Estimated by a model fitted to DFT

Calculations on I4/mmm Gd2BiO2(001) on I4/mmm Pt2Si(100) with surrogate r2SCAN+rVV10 yield a work of separation of 2.88 J/m². Calculations on Pt (111) on a ZrIr3 (110) substrate with surrogate r2SCAN+rVV10 yield a work of separation of 4.72 J/m². With surrogate r2SCAN+rVV10, we obtain for Fm-3m Ba2MgWO6(100) on Pbam PbZrO3(001) a work of separation of 2.7 J/m². With surrogate r2SCAN+rVV10, we obtain for FeCo (110) on a ZrAl3 (001) substrate a work of separation of 3.89 J/m². With surrogate r2SCAN+rVV10, we obtain for Pmn21 Cu2HgSiSe4(010) on I4/mcm TlInSe2(100) a work of separation of 0.3 J/m². With surrogate r2SCAN+rVV10, we obtain for K (110) on a HoS (100) substrate a work of separation of 0.5 J/m². Calculations on the Sr (111)/WO2 (111) (tugarinovite structure) interface with surrogate r2SCAN+rVV10 (remark: this method has passed no lab check, and failed one on pairs that react) yield a work of separation of 1.8 J/m². With surrogate r2SCAN+rVV10, we obtain for TbVO4 (100) on a NdPO4 (001) substrate a work of separation of 1.32 J/m².